# ML estimates (not simulated directly)

| Compound | Symmetry | Method | Remark | Result |
|---|---|---|---|---|
| Ce3Ge2TeAu3 | R-3, no. 148 | ML-DFT (r2SCAN) | - | predicted band gap 0.0 eV |
| cubic In2O3 (100) covered by monoclinic Ta2Se3 (10-1) | - | ML-r2SCAN+rVV10 with HSE06 band edges | this method failed a lab check | Schottky barrier to the conduction band -0.3 eV |